Calculated results with some random noise added

ordered zinc-blende InGaAs2 in P-4m2, vanadium hopping between interstitial positions, +2 charge state, unpaired electrons: 3; approximate r²SCAN; migration energy for two-dimensional diffusion in the (0 0 1) plane 1.3 eV
CdTe in F-43m, In migration by the interstitial mechanism, zinc-blende, charge +1; approximate r²SCAN; energy barrier for three-dimensional migration 0.61 eV
rutile germanium oxide in P42/mnm, migration of the C_O–Vac_O pair, neutral, unpaired electrons: 2; approximate r²SCAN (remark: In HSE06 the form with 0 unpaired electrons is 0.08 eV lower, and its own barrier is 2.84 eV); energy barrier for three-dimensional migration 2.97 eV
zinc-blende boron nitride in F-43m, antimony hopping between interstitial positions, +3 charge state; approximate HSE (remark: r2SCAN's barrier changed by -0.38 eV from the smaller supercell to the larger, so it may not be converged in the cell's size); energy barrier for three-dimensional migration 6.68 eV
zircon-type ZrSiO4 in I41/amd, tungsten hopping between interstitial positions, +2 charge state, unpaired electrons: 2; approximate HSE (remark: If the spin changes on the way, to 0 unpaired electrons, the barrier in r2SCAN could be as low as 0.99 eV; If the spin changes on the way, to 0 unpaired electrons, the barrier in HSE06 could be as low as 1.05 eV); E_mig along [0 0 1] 1.19 eV
zinc-blende ZnS in F-43m, cobalt hopping between interstitial positions, +2 charge state, unpaired electrons: 3; approximate r²SCAN; energy barrier for three-dimensional migration 0.54 eV
β-gallia in C2/m, aluminum hopping between interstitial positions, +3 charge state; approximate r²SCAN; E_mig along [0 0 1] 0.96 eV
wurtzite gallium(III) nitride in P63mc, germanium hopping between interstitial positions, +4 charge state; approximate r²SCAN (remark: In r2SCAN a form with the displaced host atom further from the guest, or the host further rearranged, lies up to 0.5 eV below the lowest compact form); migration energy for two-dimensional diffusion in the (0 0 1) plane 1.71 eV